Predictions of a model fitted to DFT for known or invented materials (not first-principles results):

With ML-r2SCAN+rVV10, we obtain for C20H28Sb4 (P-1, no. 2) an estimated V(dE_g/dV) of 1.65 eV.